Machine-learning estimates for possibly hypothetical materials (not first-principles results):

Er₃Si₅/CdTe(001) | ML-DFT-r2SCAN | interfacial energy γ 0.0 J/m^2
NbGa3 on AlAs(001) | ML-DFT-r2SCAN | interfacial energy γ 1.2 J/m^2